Calculated results with some random noise added

At the approximate HSE06 level, C on Ga's site next to Si on Ga's site in wurtzite GaN (P63mc) shows a binding energy (positive if they attract) (C_Ga(+1) + Si_Ga(+1) + e⁻ → C_Ga–Si_Ga(+1)) of 0.45 eV.
At the approximate HSE06 level, the (La_{Al} + Cuᵢ) complex in alpha-Al₂O₃ (R3̄c, #167) (remark: La_Al–Cu_i(+4) may not be converged) shows a binding energy (positive if they attract) (La_Al(+1) + Cu_i(+3) → La_Al–Cu_i(+4)) of -0.65 eV.
At the approximate HSE06 level, the (S_{O} + V_{Hf}) complex in monoclinic HfO₂ (remark: S_O–v_Hf can rearrange into a lower defect; the host may rearrange around v_Hf(-2)) shows a binding energy (positive if they attract) (S_O(0) + v_Hf(-2) → S_O–v_Hf(-2)) of 5.17 eV.
According to approximate HSE06, Sn on Ga's site next to Sn on Ga's site in zinc-blende GaAs (F-43m) has a binding energy (positive if they attract) (Sn_Ga(+1) + Sn_Ga(+1) → Sn_Ga–Sn_Ga(+2)) of -0.38 eV.